A H interstitial defect in Cu2HgSnS4 [Pmn21] (in the growth that favours it most) was studied in ML-r2SCAN with HSE06 band edges (remark: further charges may be stable), where its midgap formation energy equals 1.16 eV.